Predictions of a model fitted to DFT for known or invented materials.

Calculations on ScNb9Rh2O27 in P2_1/m, no. 11 with ML-hybrid DFT (HSE06) yield an estimated least direct gap of 2.48 eV.